A fitted model's guesses for real and hypothetical materials

ML-r2SCAN+U shifted to the HSE06 gap run on cubic Na3VZn3O9N (space group P213) finished: refractive index at 589 nm = 1.78
ML-r2SCAN+rVV10 shifted to the HSE06 gap run on B7H7NO3Cu (space group P-1) finished: refractive index at 589 nm = 1.81
ML-r2SCAN shifted to the HSE06 gap run on LiBeAs (space group P-6m2) finished: refractive index at 589 nm = 3.26
ML-r2SCAN+rVV10 shifted to the HSE06 gap run on triclinic C9H16B9RhP2 (space group P-1) finished: refractive index at 589 nm = 2.15
ML-r2SCAN+rVV10 shifted to the HSE06 gap run on monoclinic Si14H16Br6O2 (space group Cc) finished: refractive index at 589 nm = 2.05
ML-r2SCAN+U shifted to the HSE06 gap run on monoclinic NiVF5 (space group C2/c) finished: refractive index at 589 nm = 1.55
ML-r2SCAN shifted to the HSE06 gap run on TmWN3 (space group Pmc21) finished: refractive index at 589 nm = 2.97
ML-r2SCAN+rVV10 shifted to the HSE06 gap run on rhombohedral Na2OsCl6 (space group R-3) finished: refractive index at 589 nm = 2.04